Ba1 Ge1 O6 Te1 [P312], substitutional aluminum on the germanium site by ML-DFT-HSE06 (remark: further charges may be stable) → transition level above valence band (+1/0) 0.55 eV
Cu$_2$O(110) (Pn-3m) deposited on Ca$_3$BN$_3$(110) (P4/mmm) by ML-r2SCAN+rVV10 with HSE06 band edges → valence offset (film less substrate) -0.68 eV
Mo1 O8 P2 [P2$_1$/c] by ML-DFT-r2SCAN → mean electron mass 3.5 electron masses
junction between In$_{0.5625}$Ga$_{0.4375}$As$_{0.3125}$P$_{0.6875}$ and Sn$_{0.0625}$Ge$_{0.9375}$ on AlP(110) by ML-HSE06 with spin–orbit coupling (remark: this method failed a lab check) → hole barrier from the first layer into the second -0.92 eV
Cd1 F2 O3 W1 [Cmcm], substitutional thulium on the cadmium site, in the growth that favours it most by ML-r2SCAN with HSE06 band edges (remark: further charges may be stable) → formation energy with Fermi level in mid gap -0.62 eV
Cu1 Er1 O2 [Pnma], native erbium interstitial by ML-r2SCAN with HSE06 band edges (remark: further charges may be stable; 4f levels left out) → transition level above valence band (+1/0) 2.53 eV
Al1 Si3 Sr3 (110) [C2/m] by ML-DFT-r2SCAN → work function 2.47 eV
As2 La1 O9 P1 [Pm] by ML-DFT-r2SCAN (remark: without LO-TO splitting) → top optical phonon 1161 cm⁻¹
Fm-3m LiBr(100) on F-43m BP(110) by ML-r2SCAN+rVV10 (remark: this method failed a lab check) → work of separation 0.27 J/m²
Al(001)–TiN(110) interface by ML-r2SCAN+rVV10 (remark: this method failed a lab check) → work of separation 2.63 J/m²
RhAu5Zn4 [P4/mmm] by ML-DFT-r2SCAN → plasma frequency 6.76 eV
CuPd(110)–B-terminated HfB$_2$(0001) interface by ML-r2SCAN+rVV10 (remark: this method failed a lab check) → work of separation 4.27 J/m²
Co1 Ni1 Si2 [P2$_1$], neutral silicon-site vacancy, Si-rich by ML-DFT-r2SCAN → defect formation energy 0.81 eV
Cu1 Hf1 O3 (0001) [R-3] by ML-DFT-r2SCAN → ionization potential 5.91 eV
Li2MgIn [F-43m] by ML-DFT-r2SCAN → resistivity at 300 K 9.0 μΩ cm
K2 O4 Pu1 Sr1 [P2/m] by ML-DFT-r2SCAN → hole mass 6.6 m_e
Ac(111) (Fm-3m) on a CdO(100) (Fm-3m) substrate by ML-r2SCAN+rVV10 (remark: this method failed a lab check) → work of separation 2.56 J/m²
F-43m CdS(111)A on Fd-3m Si(111) by ML-r2SCAN+rVV10 with HSE06 band edges → valence offset (film less substrate) -1.28 eV
Ag5 La4 O29 Ta8 [C2] by ML-DFT-r2SCAN → predicted band gap 0.00 eV
Rh2Hg5As4 [P4/mmm], neutral Rh vacancy, Rh-rich by ML-DFT-r2SCAN → defect formation energy 1.28 eV
WSe$_2$(0001) (P6$_3$/mmc) on a ZnS(110) (F-43m) substrate by ML-r2SCAN+rVV10 (remark: this method failed a lab check) → work of separation 0.26 J/m²
F24 Ir3 Na12 Ru1 [Pmn2$_1$] by ML-DFT-HSE06 → predicted band gap 2.16 eV
Mn1 Ni1 O5 Te1 [Pccm] by ML-r2SCAN+U → bulk modulus 141 GPa
Nb1 Zn4 (111) [Pm-3m] by ML-DFT-r2SCAN → work function 4.28 eV
Mg4 Pr3 Tl4 [Immm] by ML-DFT-r2SCAN → energy of formation -0.41 eV per atom
silver (Ag) [P6$_3$/mmc], single boron impurity atom by ML-DFT-r2SCAN → heat of solution from its element 2.27 eV
In1 O6 [C2/c] by ML-DFT-HSE06 → electronic permittivity 3.40
YAg/Ga$_2$AsSb(110) stack by ML-DFT-r2SCAN → interface energy -1.24 J/m²
Zr$_3$Si$_2$/ZnO(10-10) stack by ML-r2SCAN with HSE06 band edges (remark: this method failed a lab check) → electron barrier -0.20 eV
PdSn on CdTe(001) by ML-r2SCAN with HSE06 band edges (remark: this method failed a lab check) → electron barrier 0.38 eV
P42/mnm TiO2(100) on F-43m BeTe(100) by ML-r2SCAN+rVV10 with HSE06 band edges → valence offset (film less substrate) -2.95 eV
Al32 C28 Ge3 Th7 [P1] by ML-DFT-r2SCAN → bulk modulus 148 GPa